Surrogate-model predictions

compound; theory; remark; W_sep [J/m2]
Ni₃P(110) (I4̄)/TmIn₃(100) (Pm3̄m); surrogate r2SCAN+rVV10; -; 2.46
NbAs(001) (I4₁md)/PbS(100) (Fm3̄m); surrogate r2SCAN+rVV10; this method failed a lab check: work of separation; 2.93
P63/mmc Ta2AlC(0001) on Pm-3m TmMg(100); surrogate r2SCAN+rVV10; -; 3.39
TiH₂(112) (I4/mmm)/Te(101̄0) (P3₁21); surrogate r2SCAN+rVV10; this method failed a lab check: work of separation; 1.3
HfO₂(001) (P4₂/nmc)/Ca₂Al₂O₅(010) (Ima2); surrogate r2SCAN+rVV10; -; 2.09
MgPd(100) (Pm3̄m)/TmAu(110) (Pm3̄m); surrogate r2SCAN+rVV10; -; 2.83
ScS(100) (Fm3̄m)/AlInAs₂(001) (P4̄m2) [zincblende (100)]; surrogate r2SCAN+rVV10; this method failed a lab check: work of separation; 0.76
PbCl₂(001) (Pnma)/Mg₄Nb₂O₉(0001) (P3̄c1); surrogate r2SCAN+rVV10; -; 0.71